CsNbS5 (P21/c); ML-r2SCANh; electronic permittivity 5.0
AsSe$_2$ (C2); ML-r2SCANh; electronic permittivity 8
SbVO$_5$ (P4$_2$/m); ML-DFT (r2SCAN); electronic permittivity by r2SCAN 4.4
As$_2$Te$_3$ (P$\bar{3}$m1); ML-r2SCAN and r2SCAN+rVV10; electronic permittivity 32
Ba3HfF10 (Cmcm); ML-hybrid DFT (HSE06); electronic permittivity 2.4
ordered ZnSe$_{0.25}$S$_{0.75}$ (R3m); ML-DFT (r2SCAN); electronic permittivity by r2SCAN 5.6
Be$_2$BN$_2$Br (C2/c); ML-hybrid DFT (HSE06); electronic permittivity 3.4
CaSb$_2$O$_6$ (C2/c); ML-r2SCAN+U; electronic permittivity 3.5
NpPSe4 (C2/m); ML-hybrid DFT (HSE06); electronic permittivity 6.6
La10Mo3O24 (C2); ML-hybrid DFT (HSE06); electronic permittivity 4.2
CuGa$_5$Se$_5$S$_2$ (P1); ML-DFT (r2SCAN); electronic permittivity 7.2
SnAlAgSe$_4$ (I$\bar{4}$); ML-r2SCANh; electronic permittivity 6.5
AgCaAs (P6$_3$/mmc); ML-HSE06, on the structure from r2SCAN+rVV10; electronic permittivity in HSE06 13
AlNb$_2$Ti$_3$O$_{11}$ (P$\bar{1}$); ML-DFT (r2SCAN); electronic permittivity by r2SCAN 6.7
K3AlF6 (Fmmm); ML-hybrid DFT (HSE06); electronic permittivity 1.9
Cd$_3$SrO$_4$ (P$\bar{1}$); ML-DFT (r2SCAN); electronic permittivity by r2SCAN 4.9